Compound  Space group  System  Method  Remark  Result
Cu16OsMo7O32  P1, #1  -  ML-r²SCAN  -  predicted minimum direct energy gap 0.55 eV
Bi5AlSe2  I4/mmm, #139  -  ML-r2SCAN+rVV10  -  ε_1 at 633 nm -3.0
CaHoV4O11  Im-3m, #229  (3 2 1) facet, from the bulk band edges  ML-r2SCAN+U  4f levels left out  electron affinity (EA) 4.61 eV
Cs2Na2Ca2TiAs4  Pmn21, #31  -  ML-r2SCAN shifted to the HSE06 gap  -  ideal solar cell efficiency for a 0.5 μm thick absorber with direct absorption only 18.7 %
BaBi3In3TiO12  R3, #146  -  ML-r2SCAN+U  -  Poisson's ratio 0.325
Cs4Sc4BPd2N29  P212121, #19  -  ML-r2SCAN + spin-orbit coupling  -  r2SCAN-calculated gap including spin-orbit effects 1.56 eV
B4SiO8  C2/m, #12  at 300 K  ML-r²SCAN  -  100 × τ_4ph⁻¹/τ_total⁻¹ for heat-carrying modes 2.91
Ho2ScInS6  R3, #146  -  ML-r²SCAN  -  effective hole mass parallel to the ab plane 1.26 mₑ